- Sr3Sc2SO8 in Pmn21: ML-r2SCAN hole density of states mass 5 m_e
- CuBaCr$_2$O$_8$ in C2/m, #12: ML-r2SCAN+U hole density of states mass 7 m_e
- In$_2$(I$_2$O$_6$)(IO$_3$)$_4$ in P2$_1$/c, #14: ML-r2SCAN hole density of states mass 9 m_e
- monoclinic Rb2 Se3 U1 in C2/m: ML-r2SCAN+rVV10 hole density of states mass 9 m_e
- Na2Ni2PtO6 in P-1: ML-r2SCAN+U hole density of states mass 5 m_e
- ICl3O8F4 in Pca21: ML-r2SCAN hole density of states mass 13 m_e
- InGa$_2$F$_9$ in P321, #150: ML-r2SCAN hole density of states mass 15 m_e
- RaMoO$_3$ in Cm, #8: ML-r2SCAN+U hole density of states mass 5 m_e